Estimates, from a fitted model

Columns: ML-estimated band gap [eV]; ML-estimated dielectric constant; ML-estimated average volume per atom [Å³ per atom]
Cs₃SH₀.₄Br₀.₆, 3.3 8 40.2
CeScS₃ (cerium scandium sulfide), 1.3 22 21.7
HO₂Y, 5.8 13 11.12
BaTl₂W₂O₈ (barium thallium tungsten oxide), 3.7 16 17.16
K₂OsBr₅.₉₄Cl₀.₀₆, 1.8 7.5 30.7
Nb₁₁Cu₂O₃₀ (niobium copper oxide), 2.1 33 11.66
BiSeBr₀.₇₆I₀.₂₄, 1.4 40 29.8
Ga8Sb2S15, 2.8 14 23.1
AgBi₂S₃Cl₀.₉₉Br₀.₀₁, 1.1 66 23.5
CsTb₉Mn₄Se₁₈ (cesium terbium manganese selenide), 1.5 16 26.5
Tl₀.₉₆Cs₀.₀₄GdTeSe, 1.3 22 31.6
LiTa3(CeO3)4, 1.6 22 12.94
monoclinic Ba₀.₀₆Sr₂.₉₄P₃N₇ (P2/c, #13), 4.3 12 13.54
KCl0.91Br0.09, 8.0 4.8 31.6
HgSc₂S₄ (mercury scandium sulfide), 1.7 17 21.9
Ca₂Cu₃O₂₃Si₉, 3.6 6.2 12.48
ClCuSe₃Tl, 1.4 16 25.9
Na₁.₂₅Li₀.₇₅CdGe₂Se₆, 2.4 10 26.2
Ca₂InO₆W, 2.9 22 12.39
AgMg₂InS₄ (silver magnesium indium sulfide), 2.8 7.4 23.4
AlZnGaSe4, 2.9 9 23.8
AsS₃Sn, 1.9 21 23.5
Al₃B₄EuO₁₂, 3.3 10 8.99
Li2Se0.5Te0.5S3, 2.1 13 20.1
Mg₀.₉Zn₀.₁Se (magnesium zinc selenide), 4.0 15 21.2
BAlSe3, 2.7 8 22.3
Pb2.16Sn0.84O4 (Pbam), 2.6 36 16.19
Se₀.₈S₀.₂, 2.0 10 26.7
H₂O₁₃Si₃Sr₆, 6.3 10 13.40
As₂S₁.₈O₁.₂, 2.6 10 21.1
tetragonal Al₀.₂₆In₀.₇₄CuSe₂ (aluminum indium copper selenide) (I4̄2d, #122), 1.3 11 23.5
Cs₂AgBiBr₅.₇₂I₀.₂₈, 2.2 13 36.6